Estimated by a model fitted to DFT

TiAl3(112)/CoPt(100) junction; estimated r²SCAN+rVV10; work of separation 4.07 J/m²
Hf5Ge3(10-11)/Ni2Ge(101) junction; estimated r²SCAN+rVV10; work of separation 3.64 J/m²
Zn(0001) on Al-ended Ta2AlC(0001) (211 MAX structure); estimated r²SCAN+rVV10 (remark: this method has passed no lab check, and failed one on pairs that react); work of separation 1.98 J/m²
R-3c RhF3(01-12) on P63/mmc BN(0001); estimated r²SCAN+rVV10; work of separation 0.4 J/m²